Estimates, from a fitted model

For each compound: ML-estimated highest Raman-active frequency [cm⁻¹]; ML-estimated characteristic Debye temperature [kelvins]; ML-estimated volume per atom [Å³ per atom]
NdFeAsS: 321, 305, 19.7
RbCd₀.₈₁Mn₀.₁₉SiO₃F: 1005, 350, 15.1
NaNd(WO₄)₂ (I4₁/a): 909, 318, 13.4
GdSI: 294, 170, 32
Al₂In₃CuS₈ (R3m): 473, 300, 21
LiBr0.53Cl0.47: 219, 308, 19.3
CrS₂: 424, 382, 16.6
Dy₅Sb₂Rh₂: 190, 211, 24